ScMoPt6 [P4/mmm]
functional: ML-r2SCAN
imaginary part of the interband dielectric function at 2 eV: 37.5